ML estimates for materials that may not exist.

Task: estimate the ML-r2SCAN result for La17Si2Ir2Pt4C2 in Amm2, No. 38.
Answer: room-temperature resistivity 259 μΩ·cm

Task: estimate the ML-PBEsol result for Ta4Au4C3 in R-3m, No. 166.
Answer: room-temperature resistivity 19.0 μΩ·cm

Task: estimate the ML-r2SCAN result for AlV3N2 in P63/mmc.
Answer: room-temperature resistivity 56 μΩ·cm

Task: estimate the ML-PBEsol with spin–orbit coupling result for Mg3RhAuS in Imm2, No. 44.
Answer: room-temperature resistivity 24.8 μΩ·cm